# Approximate values from a learned model for materials that may not exist (not simulated directly)

Crystal, Space group, System, Method, Remark, Result
NbCuS3, Pnma, "S-site N, growth conditions most conducive to defect formation", ML-r²SCAN with HSE06 band edges, further charges may be stable, formation energy for EF in the middle of the band gap 2.24 eV
zinc diphosphide (ZnP2), P2_1/c, interstitial H, "an ML model of the study of a defect (r²SCAN, against HSE06's band edges)", further charges may be stable, "energy of formation of the defect with the Fermi energy at the gap centre, in the growth limit that favours it 1.74 eV"
calcium metaborate (CaB2O4), P2_1/m, "Ca self-interstitial, growth conditions most conducive to defect formation", ML-r²SCAN with HSE06 band edges, further charges may be stable, formation energy for EF in the middle of the band gap 4.42 eV
In3AlAs4, P-43m, interstitial Al, "an ML model of the study of a defect (r²SCAN+rVV10, against HSE06's band edges)", further charges may be stable, "energy of formation of the defect with the Fermi energy at the gap centre, in the growth limit that favours it 2.39 eV"
MgGa2SiAs4, I-42m, "interstitial Au, in the growth that favours it most", ML-r²SCAN with HSE06 band edges, further charges may be stable, formation energy for EF in the middle of the band gap 1.63 eV
P2MgSi, P-43m, "Ge on P's site, in the growth that favours it most", ML-r²SCAN with HSE06 band edges, further charges may be stable, formation energy for EF in the middle of the band gap 1.47 eV
polar orthorhombic zirconium oxide, -, "O-site N, growth conditions most conducive to defect formation", ML-r²SCAN with HSE06 band edges, further charges may be stable, formation energy for EF in the middle of the band gap 1.57 eV
Be5MgSr3As6, P31m, interstitial Na, "an ML model of the study of a defect (r²SCAN+rVV10, against HSE06's band edges)", further charges may be stable, "energy of formation of the defect with the Fermi energy at the gap centre, in the growth limit that favours it 1.64 eV"
Cu2AgAsS4, Pmn2_1, "Ag monovacancy, growth conditions most conducive to defect formation", ML-r²SCAN with HSE06 band edges, further charges may be stable, formation energy for EF in the middle of the band gap 0.08 eV
SnRhS, P2_1/c, "S-site F, growth conditions most conducive to defect formation", ML-r²SCAN with HSE06 band edges, further charges may be stable, formation energy for EF in the middle of the band gap 1.70 eV
platinum(IV) sulfide (PtS2), P-3m1, "S-site N, growth conditions most conducive to defect formation", ML-r²SCAN+rVV10 with HSE06 band edges, further charges may be stable, formation energy for EF in the middle of the band gap 3.81 eV
CaZnTi2O6, R-3, "Ca monovacancy, growth conditions most conducive to defect formation", ML-r²SCAN with HSE06 band edges, further charges may be stable, formation energy for EF in the middle of the band gap 1.19 eV
ZnCd5O6, C2/m, interstitial H, "an ML model of the study of a defect (r²SCAN, against HSE06's band edges)", further charges may be stable, "energy of formation of the defect with the Fermi energy at the gap centre, in the growth limit that favours it -0.45 eV"
CdMgSi2As4, I-4, interstitial H, "an ML model of the study of a defect (r²SCAN, against HSE06's band edges)", further charges may be stable, "energy of formation of the defect with the Fermi energy at the gap centre, in the growth limit that favours it 1.67 eV"
platinum diphosphide (PtP2), P2_1/c, "P monovacancy, growth conditions most conducive to defect formation", ML-r²SCAN with HSE06 band edges, further charges may be stable, formation energy for EF in the middle of the band gap 2.66 eV
magnesium metastannate (MgSnO3), R-3, "Sn-site vanadium, growth conditions most conducive to defect formation", ML-r²SCAN with HSE06 band edges, further charges may be stable, formation energy for EF in the middle of the band gap 0.00 eV
barium monoxide (BaO), P6_3/mmc, "Ba-site K, growth conditions most conducive to defect formation", ML-r²SCAN with HSE06 band edges, further charges may be stable, formation energy for EF in the middle of the band gap -0.78 eV
protactinium(V) oxide (Pa2O5), C2/c, "Pa-site La, growth conditions most conducive to defect formation", ML-r²SCAN with HSE06 band edges, further charges may be stable, formation energy for EF in the middle of the band gap 0.73 eV
HfNa8Sb4, Fd-3m, "Sb-site Se, growth conditions most conducive to defect formation", ML-r²SCAN+rVV10 with HSE06 band edges, further charges may be stable, formation energy for EF in the middle of the band gap 0.78 eV
Be2TeSe, I-42d, "Be-site Li, growth conditions most conducive to defect formation", ML-r²SCAN with HSE06 band edges, further charges may be stable, formation energy for EF in the middle of the band gap 0.28 eV
Sn2SrBaSe3S, P2_1, Se-site Sb, "an ML model of the study of a defect (r²SCAN, against HSE06's band edges, with one trapped carrier's self-interaction removed)", further charges may be stable, "energy of formation of the defect with the Fermi energy at the gap centre, in the growth limit that favours it 0.94 eV"
WLa6O12, R-3, "La self-interstitial, growth conditions most conducive to defect formation", ML-r²SCAN with HSE06 band edges, further charges may be stable, formation energy for EF in the middle of the band gap 1.22 eV
K3BSe3, P21/m, "Ag on K's site, in the growth that favours it most", ML-r²SCAN+rVV10 with HSE06 band edges, further charges may be stable, formation energy for EF in the middle of the band gap 0.68 eV